Approximate values from a learned model for known or invented materials

Calculations on a pair of Cr_Hf and Hf_Cr antisite defects in Hf2Cr4Si5 (Ibam, No. 72) (charge: 0) with ML-r2SCAN yield an energy to exchange two nearby atoms of 1.31 eV.

With ML-r2SCAN+rVV10 with HSE06 band edges, we obtain for monolayer h-BN on Bi(01-12) (remark: this method failed a lab check) an electron barrier of 2.90 eV.

Calculations on Rb4Cu2HgO4 (Pmna, No. 53) with ML-r2SCAN+U yield an electron effective mass of 1.47 electron masses.

Calculations on In solute in Al at 750 K with ML-r2SCAN yield a free energy of segregation to grain boundaries of -0.50 eV.

With ML-r2SCANh, we obtain for Na2Pt3S4 (Fmmm, No. 69) a formation energy of -0.80 eV per atom.

Calculations on Mg in Al at 800 K with ML-r2SCAN yield a free energy of segregation to grain boundaries of -0.31 eV.

With ML-r2SCAN, we obtain for the (010) facet of SrCu4O3 (Cm, No. 8) an ionization energy of 4.09 eV.

Calculations on Li2B6O9F2 (Cc, No. 9) with ML-r2SCAN yield a formation energy of -2.69 eV per atom.

Calculations on the interface between Ag (001) and scheelite-type BaWO4 (101) with ML-r2SCAN+rVV10 (remark: this method failed a lab check) yield a work of separation of 0.44 J/m².

With ML-r2SCAN+rVV10, we obtain for CdB6HO5F27 (P212121, No. 19) a hole mass of 48 m_e.

Calculations on Ru2Si/c-BN (001) with ML-r2SCAN yield an interface energy of 4.30 J/m².

Calculations on ZnSc2GeO6 (P21/c, No. 14) with ML-r2SCAN+U yield an electron effective mass of 1.21 electron masses.

With ML-r2SCAN+D3, we obtain for amorphous Sb12Ge8Se68S12 (remark: a learned potential made the glass) a formation energy of -0.05 eV/atom.

Calculations on Ag2HgGeSeTe3 (Pmn21) with ML-r2SCANh (remark: without LO-TO splitting) yield a highest zone-center phonon of 249 cm⁻¹.

With an ML model of the study of adsorption in HSE06+D4 (starting from r2SCAN's structures), we obtain for the (210) surface of Hf7Ni4SbAs7 (P-4) an adsorption energy of S by HSE06+D4 of -2.48 eV.

Calculations on a V_Se center in Li2NpSe3 (Cmmm, No. 65) (Δμ at the growth limit of lowest defect ΔHf) with ML-r2SCAN with HSE06 band edges (remark: further charges may be stable) yield a formation energy with Fermi level in mid gap of 0.97 eV.